At the ML-r²SCAN level, ZnS(001) with a VRh3 overlayer shows an interface energy of 1.07 J m-2.
According to ML-r²SCAN+rVV10, amorphous Sb15Se41S24Te20 (remark: a learned potential made the glass) has an E of 16.5 GPa.
According to ML-r²SCAN, InAlP2(110) with a Ta2Si overlayer has an interface energy of 1.28 J m-2.
According to ML-r²SCAN, the (010) surface of SrSiN2 [Pmc21] has an ionization potential of 1.90 eV.
According to ML-r²SCAN, F6 Sn1 Tl2 [P-1, triclinic] has an optical permittivity ε_opt of 2.89.
At the ML-r²SCAN+rVV10 level, Cu1 Pb1 Te1(0001) surface [P-6m2, hexagonal] shows a work function φ of 3.85 eV.
At the ML-r²SCAN level, As4 Ca3 In2 La9 [Pmma, orthorhombic] shows a bulk elastic modulus of 44.5 GPa.
At the ML-r²SCAN level, In1 Pt2 Sr1(310) surface [Fm-3m, cubic] shows a work function φ of 2.93 eV.
According to ML-r²SCAN, a neutral missing neodymium atom (v(Nd)) in Co3 Ge6 Nd1 Sc2 [C2/m, monoclinic] (Nd-rich) has an energy of formation of 3.78 eV.
According to ML-r²SCAN+rVV10 with HSE06 band edges, a RuAl(110)/zircon-type ZrSiO4(100) stack has an electron injection barrier of 2.07 eV.
According to ML-r²SCAN, K3Rh(C2O4)2Br2·4H2O [C2/m, monoclinic] has a bulk elastic modulus of 21.9 GPa.
According to ML-HSE, lanthanum on the calcium site (La(Ca)) in Ca3 Hf1 N6 Zr2 [C2/m, monoclinic] (remark: further charges may be stable) has an ε(0/+) − Ev of 1.35 eV.
According to ML-r²SCAN, Ba4 Ga4 Se12 Sn1 [Pc, monoclinic] has an ion-clamped dielectric constant (r²SCAN) of 5.83.
According to ML-r²SCAN, La1 Ni2 O1 [Pmc2_1, orthorhombic] has a bulk elastic modulus of 111 GPa.
According to ML-r²SCAN, amorphous 69.9SiO2–20.5Sc2O3–9.6TiO2 (mol%) (remark: a learned potential made the glass) has a static relative permittivity εr of 8.3.
According to an ML model of a dielectric-dependent hybrid + spin-orbit coupling, a PbZrO3/PbZrxTi1−xO3 (x = 0.5) heterostructure, strained to Ba0.5Sr0.5HfO3 (001) (remark: this method failed a lab check) has a valence band lineup (PbZrO3 measured from PbZr0.5Ti0.5O3) of -0.02 eV.
According to ML-r²SCAN, O12 Rh1 Sr4 U3 [P-1, triclinic] has a static dielectric constant ε0 of 20.9.
According to ML-r²SCAN+rVV10 with HSE06 band edges, the cubic BN(111)B/SnO2(110) interface has a valence band lineup (BN measured from SnO2) of 1.90 eV.
According to ML-r²SCAN+rVV10 with HSE06 band edges, 1L BiOBr on a Pb(111) electrode (remark: this method failed a lab check) has an electron injection barrier of -0.43 eV.
At the ML-HSE level, Sn-site Dy in Ag2Se2SnTe [Cmc21] (remark: further charges may be stable; 4f levels left out) shows an ε(-/0) − Ev of 0.11 eV.
At the ML-r²SCAN with HSE06 band edges level, magnesium on the sodium site (Mg(Na)) in K5 Mo4 Na3 O16 [P1, triclinic] (growth conditions giving the lowest defect formation energy) (remark: further charges may be stable) shows an E_form (EF at midgap) of -0.68 eV.
According to ML-r²SCAN+U, CaMnAl2O6 [C2/c] has a bulk elastic modulus of 148 GPa.
At the ML-r²SCAN+rVV10 level, amorphous Hf38Al38Co24 oxynitride with 61% N (remark: a learned potential made the glass) shows an energy of formation ΔEf of -1.99 eV atom⁻¹.
At the ML-r²SCAN+rVV10 level, RuCu2 [P63/mmc] shows an estimated electronic band gap of 0.00 eV.